These calculated values have been blurred a little, so none is exact

1. α-quartz SiO2, one F atom in place of a host O atom next to Sn at a site normally held by Si: approximate HSE06 (remark: the host may rearrange around F_O–Sn_Si(-1)) binding energy (positive if they attract) (F_O(-1) + Sn_Si(0) → F_O–Sn_Si(-1)) 2.91 eV
2. monoclinic HfO2, N on the O sublattice as a nearest neighbour of a single Sc atom replacing Hf: approximate HSE06 neutral complex dissociation energy 1.1 eV
3. SiGe, Ru atom at an interstitial site, q = 0, ordered zinc-blende, unpaired electrons: 2: approximate HSE06 (remark: The search reached its limit of time before it had tried every likely hop, so a lower path is likelier than usual) rate-limiting migration barrier (in all three dimensions) 1.32 eV
4. wurtzite AlN in P63mc, Li at a site normally held by Al and Mg on the Al sublattice side by side: approximate HSE06 0/-1 thermodynamic level below the CBM 4.73 eV
5. SiC in P63mc, Al migration by the interstitial mechanism, 4H, charge +3: approximate r2SCAN migration barrier (within the (0 0 1) plane) 2.26 eV
6. tetragonal SrTiO3 in I4/mcm, nearest-neighbour configuration of the Sr vacancy and Al occupying one Ti site: approximate HSE06 (remark: sensitive to the host's soft mode; the perfect host can distort, which the reference lacks) binding energy (attraction positive) for Al_Ti(-1) + v_Sr(-2) → Al_Ti–v_Sr(-3) -0.09 eV
7. alpha-Al2O3 in R-3c, substitutional C on the O site with the La_Al substitutional defect as its nearest neighbour: approximate HSE06 (remark: the host may rearrange around C_O–La_Al(+2)) location of ε(+2/0) above the valence band edge 3.44 eV
8. wurtzite GaN in P63mc, complex of Al replacing a Ga atom and a Be_Ga substitution: approximate HSE06 binding energy with the Fermi level at the conduction band's bottom 0.08 eV